{"formula": "amorphous Si0.6Ge0.4O2 on 3C-SiC", "xc": "ML-r2SCAN with hybrid band edges", "remark": "a learned potential made the glass; this method failed a lab check", "electron barrier from 3C-SiC into Si0.6Ge0.4O2 [eV]": 2.4}